Ca4CuAu in P4/mcc, No. 124 was studied in ML-r2SCAN+rVV10, where its formation energy equals -0.31 eV/atom.
Within ML-r2SCAN, Zn2TaN3 in Cc, No. 9 is found to have a formation energy of -0.68 eV/atom.